Estimates, from a fitted model

ML-estimated bulk modulus B [gigapascals]
Sr1.6La0.4CrWO6 | 155
Ru0.96Pt0.04S1.97 | 191
DySiAu | 108
SrCa2Al2N4 | 113
Al0.7565B2Rh0.1335 | 189
AuNiEr | 115
InP0.8Sb0.2 | 63
cubic Si0.43P0.57 (Fd-3m) | 94